Predictions of a model fitted to DFT for known or invented materials

ML-r2SCAN+rVV10 with HSE06 band edges predicts that 1L-ZrNCl in contact with IrO₂(110) (remark: this method failed a lab check) has a φBn of 1.2 eV.
ML-r2SCAN+rVV10 with HSE06 band edges predicts that 1L-MoSSe (Se side down) in contact with Ir(111) (remark: this method failed a lab check) has a φBn of 1.0 eV.
ML-r2SCAN+rVV10 with HSE06 band edges predicts that 1L-MoSSe (S side down) in contact with Cd(0001) (remark: this method failed a lab check) has a φBn of 0.2 eV.
ML-r2SCAN+rVV10 with HSE06 band edges predicts that 1L-GaS in contact with Al(100) (remark: this method failed a lab check) has a φBn of 0.8 eV.
ML-r2SCAN+rVV10 with HSE06 band edges predicts that monolayer HfS2 on Cu(111) (remark: this method failed a lab check) has a φBn of 0.3 eV.
ML-r2SCAN+rVV10 with HSE06 band edges gives 1L-SnS in contact with TaS₂ (remark: this method failed a lab check) a φBn of 1.9 eV.
ML-r2SCAN+rVV10 with HSE06 band edges predicts that 1L-MoSi₂N₄ in contact with ZrC(100) (remark: this method failed a lab check) has a φBn of 0.2 eV.
ML-r2SCAN+rVV10 with HSE06 band edges predicts that 1L-TiS₃ in contact with AuAl₂(111) (remark: this method failed a lab check) has a φBn of 0.1 eV.
ML-r2SCAN+rVV10 with HSE06 band edges predicts that 1L-PtTe₂ in contact with Sn(100) (remark: this method failed a lab check) has a φBn of 0.7 eV.
ML-r2SCAN+rVV10 with HSE06 band edges gives 1L-MoSi₂N₄ in contact with Ti₃C₂Cl₂ (remark: this method failed a lab check) a φBn of 1.2 eV.
ML-r2SCAN+rVV10 with HSE06 band edges gives 1L-Bi₂Te₃ in contact with Nb(110) (remark: this method failed a lab check) a φBn of -0.6 eV.
ML-r2SCAN+rVV10 with HSE06 band edges gives 1L-α-In₂Se₃ (octahedral In down) in contact with Mg(0001) (remark: this method failed a lab check) a φBn of -0.3 eV.
ML-r2SCAN+rVV10 with HSE06 band edges predicts that 1L-WSSe (S side down) in contact with Cu₃Au(111) (remark: this method failed a lab check) has a φBn of 0.5 eV.
ML-r2SCAN+rVV10 with HSE06 band edges predicts that 1L-WSe₂ in contact with Cu(110) (remark: this method failed a lab check) has a φBn of 0.6 eV.
ML-r2SCAN+rVV10 with HSE06 band edges gives monolayer ZrSe2 on Ga(010) (remark: this method failed a lab check) a φBn of 0.3 eV.
ML-r2SCAN+rVV10 with HSE06 band edges predicts that 1L-MoSSe (S side down) in contact with Ir(110) (remark: this method failed a lab check) has a φBn of 0.7 eV.
ML-r2SCAN+rVV10 with HSE06 band edges predicts that monolayer BiOBr on VTe2 (remark: this method failed a lab check) has a φBn of 0.0 eV.
ML-r2SCAN+rVV10 with HSE06 band edges predicts that 1L-PtSe₂ in contact with V(110) (remark: this method failed a lab check) has a φBn of 1.5 eV.
ML-r2SCAN+rVV10 with HSE06 band edges gives monolayer PtSe2 on Cd(10-10) (remark: this method failed a lab check) a φBn of 0.7 eV.
ML-r2SCAN+rVV10 with HSE06 band edges gives monolayer GaS on As(01-12) (remark: this method failed a lab check) a φBn of 0.9 eV.
ML-r2SCAN+rVV10 with HSE06 band edges predicts that monolayer h-BN on PtTe (remark: this method failed a lab check) has a φBn of 3.6 eV.
ML-r2SCAN+rVV10 with HSE06 band edges predicts that 1L-TiS₃ in contact with Sn(100) (remark: this method failed a lab check) has a φBn of 0.2 eV.
ML-r2SCAN+rVV10 with HSE06 band edges predicts that 1L-SnSe₂ in contact with Mo(110) (remark: this method failed a lab check) has a φBn of 0.5 eV.
ML-r2SCAN+rVV10 with HSE06 band edges predicts that 1L-GeSe in contact with Sb(0001) (remark: this method failed a lab check) has a φBn of 1.0 eV.